* LaSc2GaC [P4/mmm]: ML-r²SCAN bulk modulus 85 GPa
* Os(0001) on NiSi2(111) (fluorite structure): ML-r2SCAN+rVV10 (remark: this method failed a lab check) work of separation 3.90 J/m²
* Mg8Pd2Ga [Cm]: ML-r²SCAN formation energy -0.32 eV per atom
* CuZn3InS5 [P1], Ni on Cu's site: ML-HSE06 (remark: further charges may be stable) transition level above valence band (+1/0) 0.93 eV
* Sc3VFe5 [R-3m]: ML-r²SCAN plasma frequency 3.01 eV
* K2Ca2BiSb [P4mm]: ML-r²SCAN static dielectric constant 10.9
* MgSiP2 [Pna21], selenium dopant on a phosphorus site: ML-HSE06 (remark: further charges may be stable) transition level above valence band (+1/0) 1.98 eV
* amorphous Ag6Ga8Sn86: ML-r2SCAN+rVV10 (remark: a learned potential made the glass) Young's modulus 45.8 GPa
* PtAl5 [Cmmm]: ML-r²SCAN bulk modulus 118 GPa
* Cd2CaO3 [Imm2], terbium dopant on a calcium site, at the allowed chemical potentials that minimize its formation energy: ML-r2SCAN with HSE06 band edges (remark: further charges may be stable) formation energy with Fermi level in mid gap -1.23 eV
* amorphous B17Co55Nb16Zr12: ML-r²SCAN (remark: a learned potential made the glass) density 8.13 g/cm³
* NaLaVCu3O9 [P21]: ML-r²SCAN bulk modulus 73 GPa
* GdSn22NbO48 [Cmm2]: ML-r²SCAN bulk modulus 204 GPa
* TiPd10 [C2/m]: ML-r²SCAN bulk modulus 186 GPa
* NaBaAs (11-20) surface [P-62m]: ML-r²SCAN surface energy 0.60 J/m²
* Sr2CaAlO6 [P-1]: ML-r²SCAN (remark: without LO-TO splitting) highest zone-center phonon frequency 917 cm⁻¹